Estimated by a model fitted to DFT

{"compound": "hexagonal Ti₂InN(0001)/CsCl-type YAg(110)", "method": "ML-r2SCAN+rVV10", "work per unit area to separate the interface into two free surfaces [J/m2]": 3.1}
{"compound": "face-centered cubic Au(100)/trigonal Se(101̄0)", "method": "ML-r2SCAN+rVV10", "remark": "this method failed a lab check: work of separation", "work per unit area to separate the interface into two free surfaces [J/m2]": 0.9}
{"compound": "hexagonal ScB₂(0001)/hexagonal TaB₂(101̄1)", "method": "ML-r2SCAN+rVV10", "work per unit area to separate the interface into two free surfaces [J/m2]": 4}
{"compound": "fcc Cu(100)/tetragonal Ta₂Ni(101)", "method": "ML-r2SCAN+rVV10", "work per unit area to separate the interface into two free surfaces [J/m2]": 4.3}
{"compound": "Fm-3m Pt(111) on P6/mmm ZrB2(11-20)", "method": "ML-r2SCAN+rVV10", "work per unit area to separate the interface into two free surfaces [J/m2]": 5.2}
{"compound": "R-3m SmSI(0001) on P-4m2 InGaP2(100) [zincblende (110)]", "method": "ML-r2SCAN+rVV10", "work per unit area to separate the interface into two free surfaces [J/m2]": 0.2}
{"compound": "Pm-3m ScRh3(110) on F-43m AlSb(110)", "method": "ML-r2SCAN+rVV10", "remark": "this method failed a lab check: work of separation", "work per unit area to separate the interface into two free surfaces [J/m2]": 2.9}
{"compound": "Pnma SrRuO3(100) on Fd-3m TiW(110) [bcc (110)]", "method": "ML-r2SCAN+rVV10", "work per unit area to separate the interface into two free surfaces [J/m2]": 3.7}